Estimates, from a fitted model

Columns: ML-estimated Debye characteristic temperature [K]; ML-estimated bulk modulus B [GPa]; ML-estimated linear thermal expansion coefficient [10⁻⁶/K]; ML-estimated atomic volume [Å³]
LaAl16V2Ga4: 430 97 14.6 17.0
YbAl4: 350 71 16.5 20
BaNi2Sb2: 210 56 16.5 23
CaPdSb: 250 73 16.6 23
Nb2AsB0.32C0.68: 480 215 7.8 14.1
CsBi3.6Ho0.4Te6: 150 28.9 19.1 36
SrFeSi4O10: 460 93 6.7 13.4
PRh: 410 192 10.1 13.8
CeLiTe2: 190 36.8 16.9 30
K2Rh3C3: 250 52 16.0 21
KNi2As2 (I4/mmm): 210 39.7 26.7 19.9
Mg2Cu6P5: 300 95 15.5 14.6
Bi2Pt0.92Ru0.08: 170 98 12.5 25
SmMo2Ge2C: 350 154 8.8 16.2
Mn4Te8Re2: 160 31.6 13.7 26
Cr2NC: 760 289 9.4 8.5
Sr3NP2: 280 47.3 14.9 26
Zr2Mn0.18Ni0.82 (I4/mcm): 230 106 12.4 18.8
Te4.98W0.02O9: 240 47.8 16.3 15.0
GaZrSe4: 210 33.7 11.4 25
LuB3: 600 179 6.9 10.5
Nd0.74Y0.26: 170 34.5 12.5 33
Na2Sn3P3: 260 37.3 18.5 24
Mo3Sb6.95Bi0.05: 280 115 11.4 22